Estimated by a model fitted to DFT

crystal	symmetry	system	functional	remark	result
beta-Ga$_2$O$_3$	C2/m, no. 12	Ga-O pair (Ga$_\text{i}$–O$_\text{i}$)	ML-estimated HSE06 hybrid DFT	-	binding energy E$_b$ for (Ga$_\text{i}$–O$_\text{i}$)$^{•••}$ formed from Ga$_\text{i}^{•••}$ + O$_\text{i}^{×}$ (energy cost of separating the pair) 0.46 eV
rutile GeO2	P42/mnm	Ga on Ge's site next to In on Ge's site	ML-predicted HSE06 hybrid DFT	-	binding energy E$_b$ for (Ga$_\text{Ge}$–In$_\text{Ge}$)′ formed from Ga$_\text{Ge}$′ + In$_\text{Ge}^{×}$ (energy cost of separating the pair) 0.19 eV
h-BN	P63/mmc	N on B's site next to Si on B's site	ML-estimated HSE06 hybrid DFT	-	binding energy E$_b$ for neutral defects (energy cost of separating the pair) 1.08 eV
CdTe	-	W-H pair (W$_\text{Cd}$–H$_\text{i}$)	ML-estimated HSE06 hybrid DFT	-	binding energy E$_b$ for (W$_\text{Cd}$–H$_\text{i}$)′ formed from W$_\text{Cd}^{×}$ + H$_\text{i}$′ (energy cost of separating the pair) 0.52 eV
cubic In$_2$O$_3$	-	Cu-O pair (Cu$_\text{i}$–O$_\text{i}$)	estimated HSE06 hybrid DFT	shallow levels aren't counted	(2+/3+) defect level above the top of the valence band 0.35 eV
GaSb	-	O-Cl pair (O$_\text{Sb}$–Cl$_\text{i}$)	ML-HSE06 hybrid DFT	-	binding energy E$_b$ for neutral defects (energy cost of separating the pair) 1.33 eV
Si	-	Ag-Mn pair (Ag$_\text{Si}$–Mn$_\text{i}$)	surrogate HSE06 hybrid DFT	-	binding energy E$_b$ for (Ag$_\text{Si}$–Mn$_\text{i}$)′ formed from Ag$_\text{Si}$′ + Mn$_\text{i}^{×}$ (energy cost of separating the pair) 1.85 eV
4H-SiC	-	Ge-Sc pair (Ge$_\text{C}$–Sc$_\text{Si}$)	ML-estimated HSE06 hybrid DFT	shallow levels aren't counted	(2+/3+) defect level above the top of the valence band 0.14 eV